Estimates from a network trained on simulations (not calculations)

TmLu2Ti3N6 (Pc) was studied in ML-DFT (r2SCAN), where its mean atomic volume equals 11.4 A^3/atom.

Within ML-r²SCAN+rVV10, CdSc4Sb4Se (Cm) is found to have a mean atomic volume of 25.3 A^3/atom.

Within ML-hybrid DFT (HSE06), Li2O3Zr (C2/m) is found to have a mean atomic volume of 10.17 A^3/atom.

Within ML-DFT (r2SCAN), AgZn3Ga (P-3m1) is found to have a mean atomic volume of 15.8 A^3/atom.

Within ML-r²SCAN+U, ordered Ba3.5Ca0.5Co10MoO20 (P42/m) is found to have a mean atomic volume of 12.3 A^3/atom.

Within ML-r²SCAN+rVV10, Hg8Pb16Zn7CoSe32 (I-4) is found to have a mean atomic volume of 27.9 A^3/atom.

Within ML-DFT (r2SCAN), BaGeSc (Pnma) is found to have a mean atomic volume of 30.0 A^3/atom.

Within ML-DFT (r2SCAN), Gd2NiSb2 (R3m) is found to have a mean atomic volume of 24.8 A^3/atom.

CsCuSSe2Zr (Cmcm) was studied in ML-DFT (r2SCAN), where its mean atomic volume equals 25.7 A^3/atom.

Within ML-DFT (r2SCAN), Fe2Hg3Pd2Rh5 (C2/m) is found to have a mean atomic volume of 15.6 A^3/atom.

ordered Cs0.75Rb1.25SeHBr (R3m) was studied in ML-r²SCAN+rVV10, where its mean atomic volume equals 35.3 A^3/atom.

Ga5MnMoZn3 (Pm) was studied in ML-DFT (r2SCAN), where its mean atomic volume equals 15.7 A^3/atom.